Learned estimates of DFT results for real and hypothetical materials

We ran ML-DFT (r2SCAN) on Rb₆Ti₃CdSnSbP₇ (#3) and found that its incompressibility is 26 GPa.

When Y₈NSe₄S₃ (#166) is calculated with ML-DFT (r2SCAN), the predicted E_gap is 0.0 eV.

When RhIn2 (Fd-3m) is calculated with ML-DFT (r2SCAN), the plasma energy ħω_p is 4.4 eV.

When CuHgMn₂O₆ (#2) is calculated with ML-hybrid DFT (HSE06), the electronic dielectric constant is 5.9.

When non-crystalline GeTeSe (atomic ratio Ge:Te:Se = 34:32:34) is calculated with ML-r2SCAN with HSE06's shift (remark: a learned potential made the glass; this method failed a lab check), the predicted Tauc optical gap is 0.8 eV.

When a-FeTiB (atomic ratio Fe:Ti:B = 61:9:30) is calculated with ML-DFT (r2SCAN) (remark: a learned potential made the glass), the formation energy per atom (E_form) is -0.1 eV per atom.

We ran ML-HSE06 with spin–orbit coupling on In₀.₅Al₀.₅As₀.₁₂₅P₀.₈₇₅/In₀.₁₂₅Al₀.₈₇₅As on GaAs₀.₃₁₂₅Sb₀.₆₈₇₅(001) (remark: this method failed a lab check) and found that its conduction band offset Ec(second layer) − Ec(first layer) is 0.0 eV.

We ran ML-r2SCAN+rVV10 on ordered BaTe₀.₅Se₀.₅ (#166) and found that its formation enthalpy is -2.2 eV per atom.

We ran ML-HSE06 with spin–orbit coupling on GaAs0.0625P0.9375/Hg0.1875Zn0.125Cd0.25Mg0.4375S0.75Se0.25 on GaAs0.25Sb0.75(001) (remark: this method failed a lab check) and found that its conduction band offset Ec(second layer) − Ec(first layer) is 0.0 eV.

We ran ML-r2SCAN+rVV10 on BL InBr₃ (SG #12) (remark: this method failed a lab check) and found that its interfacial work of separation is 0.18 J m⁻².

When the interface between VSn₂ and SiGe(001) is calculated with ML-r2SCAN with HSE06 band edges (remark: this method failed a lab check), the barrier height ΦBn is 0.8 eV.

We ran ML-DFT (r2SCAN) on the (310) surface of TaZnAl2 (I4/mmm) and found that its WF is 4.3 eV.

We ran ML-DFT (r2SCAN) on CaBi₂O₃(TeO₃) (#146) and found that its mh* is 2.3 m₀.

When GdAl₂₃GeSi₅O₄₈ (#1) is calculated with ML-DFT (r2SCAN), the electron effective mass m* is 7 m₀.

When Eu2H3Br (P-3m1) is calculated with ML-r2SCAN, without spin-orbit coupling, over all directions, the electron effective mass m* is 0.6 m₀.

When BaAlGe (#187) is calculated with ML-DFT (r2SCAN), the plasma energy ħω_p is 3.6 eV.

We ran ML-hybrid DFT (HSE06) on La₃CuO₂S₃ (#62) and found that its predicted E_gap is 1.9 eV.

We ran ML-DFT (r2SCAN) on TaO(PO₄) (#19) and found that its static dielectric constant is 15.

When BaOs₄B₄ (#86) is calculated with ML-DFT (r2SCAN), the plasma energy ħω_p is 2.2 eV.

We ran ML-r2SCAN+rVV10 with HSE06 band edges on a Nb₂AlC(0001) [P6₃/mmc]/SrTiO₃(100) [Pm-3m] stack (remark: this method failed a lab check) and found that its barrier height ΦBn is 0.2 eV.

When the interface between Pt₃Pb and InGaP₂(110) is calculated with ML-DFT (r2SCAN), the interface energy is -0.6 J m⁻².

We ran ML-r2SCAN+U and HSE06 on V₁₀Ni₁₁O₃₆ (#2) and found that its static dielectric constant is 12.

We ran ML-r2SCANh on Ag₂₃GaTlAs₇S₃₂ (#8) and found that its formation enthalpy is -0.2 eV per atom.

We ran ML-DFT (r2SCAN) on a CoTi gate on amorphous ZrO₂ (remark: a learned potential made the glass) and found that its unrelaxed interfacial separation energy per unit area is 3.7 J m⁻².

When Sn(100) on CuAlO2(01−12) (delafossite structure) is calculated with ML-r2SCAN+rVV10 with HSE06 band edges, the barrier height ΦBn is 1.6 eV.

When the (112) surface of KCaYCdF8 (I-4m2) is calculated with ML-DFT (r2SCAN), the VBM depth below vacuum is 8.3 eV.

When a neutral vacancy on the Mn sublattice in Ta₂VMn (#123) (Mn-rich) is calculated with ML-DFT (r2SCAN), the formation enthalpy is 2.6 eV.

We ran ML-r2SCAN with HSE06's shift on amorphous Si83Ca12La5 oxynitride with 48% N (remark: a learned potential made the glass; this method failed a lab check) and found that its predicted Tauc optical gap is 5.1 eV.

When the amorphous Ta₀.₈La₀.₂O₂.₃/Si heterojunction is calculated with ML-r2SCAN with hybrid band edges (remark: a learned potential made the glass; this method failed a lab check), the conduction band offset Ec(insulator) − Ec(semiconductor) is 0.9 eV.

We ran ML-DFT (r2SCAN) on the (01-18) surface of Na2Zn3 (R-3m) and found that its WF is 2.9 eV.

When Cu₄MnO₅ (#160) is calculated with ML-r2SCAN+U, the formation enthalpy is -1.0 eV per atom.

We ran an ML model of the study of adsorption in HSE06+D4 (starting from r2SCAN's structures) on a CuAlS₂(10-10) slab (#194) and found that its H adsorption energy (HSE06+D4) is 1.0 eV.